Compound & Space group & Case & Theory & Remark & Result \\
\hline
Ag$_{3}$Fe$_{5}$ & Cmmm & (221) facet & ML-r2SCAN & - & electron work function 4.5 eV \\
Al$_{3}$HfCl$_{11}$ & R3m & - & ML-HSE06 & - & estimated band gap E$_{g}$ 2.4 eV \\
KBiAsIrF$_{12}$ & I$\bar{4}$2m & (102) facet, from the bulk band edges & ML-r2SCAN & - & ionization energy 7.1 eV \\
K$_{0.5}$Na$_{0.5}$Ta$_{0.75}$Sb$_{0.25}$O$_{3}$/AgSbO$_{3}$ interface grown on SrTiO$_{3}$(001) & - & - & an ML model of a dielectric-dependent hybrid+SOC & this method failed a lab check & conduction band step from K$_{0.5}$Na$_{0.5}$Ta$_{0.75}$Sb$_{0.25}$O$_{3}$ to AgSbO$_{3}$ -2.5 eV \\